These calculated values have been blurred a little, so none is exact.

Next is F migration by the vacancy mechanism in Sc2O3 (Ia-3, bixbyite, on O's site, paired with a vacancy of O, charge +3) (remark: The guest and the vacancy have formal charges of one sign, so they may repel, and be kept together only by the definition), where approximate HSE puts the migration barrier (in all three dimensions) at about 1.0 eV.
We consider Sb for Si in plane 3 (site 4, with 4 Si as neighbours) at a contact of amorphous Co0.50Si0.50 on Si, sample 2, for which the approximate HSE06 + spin-orbit coupling shift of the electron barrier is about -0.8 eV.
Going by approximate HSE06 + spin-orbit coupling, the hole barrier from the first layer into the second for the In₀.₀₆₂₅Al₀.₅Ga₀.₄₃₇₅As₀.₁₈₇₅Sb₀.₈₁₂₅–GaSb heterointerface on InAs₀.₈₁₂₅P₀.₁₈₇₅(001) should be -0.22 eV.
With exchange and correlation described by approximate HSE, the metastable transition level below conduction band (+2/+1) for a Sb–H defect pair (Sb_{Si}–Hᵢ) in zinc blende SiGe (alloy in an ordered configuration) (remark: Sb_Si–H_i can rearrange into a lower defect) is 0.8 eV.
